Estimates for ideal, clean interfaces

Formula	Method	Remark	Work of separation per unit area [J m⁻²]
Im-3m Ta(100) on I4/m Ti5Se4(100)	surrogate r2SCAN+rVV10	-	2.34
FeSn (10-10) (P6/mmm) grown on WSe₂ (0001) (P6₃/mmc)	surrogate r2SCAN+rVV10	this method failed a lab check: work of separation	0.4
Ta₃AlC₂ (0001) (P6₃/mmc) grown on AlB₂ (0001) (P6/mmm)	surrogate r2SCAN+rVV10	-	6.67
I41md NbAs(101) on P63/mmc CuS(0001)	surrogate r2SCAN+rVV10	-	2.55
P4/mcc NbTe4(110) on Fm-3m Au(110)	surrogate r2SCAN+rVV10	-	0.97
Be (0001) (P6₃/mmc) grown on Ti₂GaC (10-10) (P6₃/mmc)	surrogate r2SCAN+rVV10	-	2.08
Ir (110) (Fm-3m) grown on ScAl₃ (100) (Pm-3m)	surrogate r2SCAN+rVV10	-	5.42
Nb₃Pt (111) (Pm-3n) grown on Y₃TaO₇ (110) (C222₁)	surrogate r2SCAN+rVV10	this method failed a lab check: work of separation	2.38
Pa-3 CoS2(100) on Fm-3m KF(100)	surrogate r2SCAN+rVV10	this method failed a lab check: work of separation	0.3
Pm-3m TmAu(110) on Pm-3m FeRh(110)	surrogate r2SCAN+rVV10	-	3.11
F-43m BP(111)A on R-3m YOF(0001)	surrogate r2SCAN+rVV10	-	0.6
In (110) (I4/mmm) grown on RbBr (110) (Fm-3m)	surrogate r2SCAN+rVV10	this method failed a lab check: work of separation	0.28
CoSn₂ (101) (I4/mcm) grown on BaMg₂Sb₂ (0001) (P-3m1)	surrogate r2SCAN+rVV10	this method failed a lab check: work of separation	0.81
CuS₂ (110) (Pa-3) grown on Co (110) (Fm-3m)	surrogate r2SCAN+rVV10	-	3.07
TiO₂ (101) (I4₁/amd) grown on Sr₂B₂O₅ (101) (P2₁/c)	surrogate r2SCAN+rVV10	-	1.08
InTaO₄ (110) (P2/c) grown on ZnS (110) (F-43m)	surrogate r2SCAN+rVV10	-	1.13